# Learned estimates of DFT results for real and hypothetical materials

ML-r2SCAN+rVV10 run on Li(110)/GeO2(110) (rutile type) stack (remark: this method failed a lab check) finished: interface separation energy = 2.65 J/m2
ML-r2SCAN run on Ca2Ni2Al(100) surface [C2/c] finished: specific surface energy = 0.98 J/m2
ML-r2SCAN+rVV10 run on 1L-BiOBr/Zr(0001) finished: rigid work of separation = 1.59 J/m2
ML-r2SCAN run on Ta2ReFe [Fm-3m] finished: B_0 = 247 GPa
an ML model of a dielectric-dependent hybrid+SOC run on LaLuO3/AgNbO3 on a (001) BiScO3 substrate (remark: this method failed a lab check) finished: VBO (first layer relative to the second layer) = -0.41 eV
ML-r2SCAN+rVV10 run on double-layer AgS2Br (remark: this method failed a lab check) finished: separation energy per unit area = 0.273 J/m2
ML-r2SCAN+U run on Li4WO5(010) surface [P-1] finished: VBM depth below vacuum = 6.11 eV
ML-r2SCAN run on La5Mg4Si2Ni5 [P-1] finished: B_0 = 59 GPa
ML-r2SCAN with HSE06's shift run on amorphous In55Sn36Fe9 oxide (remark: a learned potential made the glass; this method failed a lab check) finished: predicted Tauc optical gap = 2.21 eV
ML-r2SCAN+rVV10 run on double-layer VS2Br2 (remark: this method failed a lab check) finished: separation energy per unit area = 0.220 J/m2
ML-r2SCAN run on Ti3Sn on amorphous Al2O3 (remark: a learned potential made the glass) finished: unrelaxed work of adhesion = 1.63 J/m2
ML-r2SCAN run on glassy (La2O3)0.325(Y2O3)0.262(SiO2)0.413 (remark: a learned potential made the glass) finished: formation energy E_f = -3.47 eV per atom
ML-r2SCAN+rVV10 run on Ba2MnS3 [Pnma] finished: directionally averaged lattice thermal conductivity κ_l at room temperature for a monoisotopic composition (Peierls–Boltzmann equation, r2SCAN) = 2.63 W/(m·K)
ML-r2SCAN+rVV10 run on ordered Ti1.5Zr1.5O5Se [P21/c] finished: B_0 = 126 GPa
an ML model of the study of a defect (r2SCAN, against HSE06's band edges) run on Zn2InO2N [Cmc21], H interstitial (H_{i}) (remark: further charges may be stable) finished: ΔH_f of the defect at E_F = E_VBM + E_g/2 in its most favorable growth limit = 0.00 eV
ML-r2SCAN run on ordered SrAl0.5In5.5GaZnPd6 [P1] finished: ΔE_f = -0.57 eV per atom